# Neural-network predictions for materials that may not exist

Calculations on Sc2PtGe2 in C2/m, no. 12 with ML-DFT (r2SCAN) yield a bare plasma frequency ωpl of 2.75 eV. Calculations on glassy GeO2–Al2O3 (94.7 mol% GeO2, 5.3 mol% Al2O3) with ML-DFT (r2SCAN) (remark: a learned potential made the glass) yield a formation energy E_f of -2.18 eV/atom. Calculations on BaCu3GaS4 in P3221, no. 154 (temperature: 300) with ML-r2SCAN+rVV10 yield a direction-averaged phonon thermal conductivity of the isotopically pure crystal at 300 K from the Boltzmann transport equation with r2SCAN of 1.58 W m-1 K-1. With ML-DFT (r2SCAN), we obtain for In8Sn in I4/mmm, no. 139 a rigidity modulus of 5.8 GPa. With ML-DFT (r2SCAN), we obtain for Bi3NF6 in Pbcm, no. 57 a static k value of 28.9. Calculations on InSb/Ga0.75In0.25Sb, strained to GaSb (001) with ML-HSE06 + spin-orbit coupling (remark: this method failed a lab check) yield a valence-band edge of InSb above that of In0.25Ga0.75Sb of 0.23 eV. Calculations on CsBiSb(011) surface in Fmmm, no. 69 (from the bulk band edges) with ML-r2SCAN+rVV10 yield an ionisation energy of 3.10 eV. Calculations on Al0.125Ga0.875Sb/In0.1875Al0.8125As0.9375Sb0.0625 on GaSb(110) with ML-HSE06 + spin-orbit coupling (remark: this method failed a lab check) yield a valence-band edge of Al0.125Ga0.875Sb above that of In0.1875Al0.8125As0.9375Sb0.0625 of 0.68 eV.